Rough figures, taken from calculations and perturbed at random.

Evaluating the valence band step from HfO2 to AlF3 for the rhombohedral AlF3(01-12)/HfO2(001) (Pbca) heterojunction with approximate r²SCAN+rVV10 with HSE06 band edges gives -2.94 eV.
Density functional theory with approximate r²SCAN+rVV10 with HSE06 band edges puts the valence band step from Cs2ZrCl6 to Bi2O2S for the orthorhombic Bi2O2S(110)/cubic Cs2ZrCl6(111) heterojunction at about 2.41 eV.
Going by approximate r²SCAN+rVV10 with HSE06 band edges, the valence band step from ZnIn2Se4 to ZnSe for the cubic ZnSe(110)/tetragonal ZnIn2Se4(100) heterojunction should be 0.40 eV.
With exchange and correlation described by approximate r²SCAN+rVV10 with HSE06 band edges, the valence band step from GaN to Si3N4 for the trigonal Si3N4(10-10)/hexagonal GaN(11-20) heterojunction is about 0.8 eV.
If you need the valence band step from CsF to AlNbO4 for the monoclinic AlNbO4(110)/cubic CsF(110) heterojunction, approximate r²SCAN+rVV10 with HSE06 band edges gives about 2.3 eV.
Note that the approximate r²SCAN+rVV10 with HSE06 band edges valence band step from BP to BaSrTi2O6 for I4mm BaSrTi2O6(100) [perovskite (110)] on F-43m BP(110) is about -2.06 eV.
With the approximate r²SCAN+rVV10 with HSE06 band edges functional, the valence band step from Cs2S3 to BaS3 for the tetragonal BaS3(101)/orthorhombic Cs2S3(110) heterojunction works out to -0.97 eV.
For the monoclinic ScAl3N4(010) [wurtzite (11-20)]/hexagonal WSe2(0001) heterojunction, we find the approximate r²SCAN+rVV10 with HSE06 band edges valence band step from WSe2 to ScAl3N4 to be about -0.89 eV.
Result for P-4m2 AlInP2(100) [zincblende (110)] on Cmc21 Sr2Nb2O7(010), approximate r²SCAN+rVV10 with HSE06 band edges level, valence band step from Sr2Nb2O7 to AlInP2: 4.08 eV.
For Cmc21 Al4CO4(010) on P-4m2 Si3Ge(210) [diamond structure (310)], the valence band step from Si3Ge to Al4CO4 expected from approximate r²SCAN+rVV10 with HSE06 band edges is -3.15 eV.
For the tetragonal MnF2(101)/trigonal Ba5Ta4O15(0001) heterojunction, the valence band step from Ba5Ta4O15 to MnF2 at the approximate r²SCAN+rVV10 with HSE06 band edges level of theory is about -0.24 eV.
For reference, the approximate r²SCAN+rVV10 with HSE06 band edges valence band step from LaNbO4 to La2Si2O7 for the monoclinic La2Si2O7(011)/monoclinic LaNbO4(010) heterojunction is 0.8 eV.
For a system consisting of the tetragonal GdVO4(100)/orthorhombic AgCd2GaS4(100) heterojunction (remark: 4f levels left out), the approximate r²SCAN+rVV10 with HSE06 band edges valence band step from AgCd2GaS4 to GdVO4 is -2.51 eV.
Method: approximate r²SCAN+rVV10 with HSE06 band edges; property: valence band step from Tm2O2S to SiO2; structure: the trigonal SiO2(10-10)/trigonal Tm2O2S(01-11) heterojunction (remark: 4f levels left out); value: about -2.4 eV.
We consider the rhombohedral CdCN2(01-12)/monoclinic Ag2ZnSiO4(010) heterojunction, for which the approximate r²SCAN+rVV10 with HSE06 band edges valence band step from Ag2ZnSiO4 to CdCN2 is about 0.13 eV.
